{"formula": "CaYBO4", "sg": "R-3, no. 148", "xc": "ML-DFT-r2SCAN", "r2SCAN electronic dielectric constant": 3.18}